Values estimated by a neural network for possibly hypothetical materials (not first-principles results).

Pb₂Fe₆Ba₃O₁₆ [Pm, monoclinic] by ML-r²SCAN+U → valence-band hole effective mass 2.3 mₑ
interface of PbSnO₃ with LaScO₃ on a (001) LaInO₃ substrate by an ML model of a dielectric-dependent hybrid + SOC (remark: this method failed a lab check) → barrier height for holes going from PbSnO₃ to LaScO₃ 0.5 eV